{"compound": "IrO2(110)/1L-Bi2Se3 junction", "method": "ML-r2SCAN+rVV10", "rigid work of separation [J/m²]": 1.09}
{"compound": "tetragonal Ag4 Ir1", "space_group": "I4/m", "method": "ML-DFT (r2SCAN)", "formation enthalpy [eV atom⁻¹]": 0.21}
{"compound": "Cr(110)/1L-MoS2 junction", "method": "ML-r2SCAN+rVV10 with HSE06 band edges", "remark": "this method failed a lab check", "n-type barrier height [eV]": 0.85}
{"compound": "cubic Cl7 P1 Zn2", "space_group": "Fm-3m", "method": "ML-r2SCAN+rVV10", "effective mass of electrons [mₑ]": 0.93}